Estimates for ideal, clean interfaces

When P4/nmm PaAs2(001) on Pmn21 TaIrTe4(001) is calculated with ML-predicted r2SCAN+rVV10, the work of separation (WoS) is 0.57 J/m^2.
When TiTe2 (0001) [P-3m1] grown on ZnPdF6 (0001) [R-3] is calculated with ML-predicted r2SCAN+rVV10 (remark: this method failed a lab check: work of separation), the work of separation (WoS) is 0.54 J/m^2.
We ran ML-predicted r2SCAN+rVV10 on FePd (101) [P4/mmm] grown on Al2O3 (0001) [R-3c] (remark: this method failed a lab check: work of separation) and found that its work of separation (WoS) is 1.52 J/m^2.
When MgO (100) [Fm-3m] grown on PtAs2 (100) [Pa-3] is calculated with ML-predicted r2SCAN+rVV10, the work of separation (WoS) is 0.52 J/m^2.